# Values estimated by a neural network for possibly hypothetical materials (not simulated directly)

Within ML-DD-RSH-CAM, antisite Si on the Zr sublattice in Zr2SiN4 (Cmce) (remark: further charges may be stable) is found to have a transition level above valence band (+1/0) of 0.25 eV.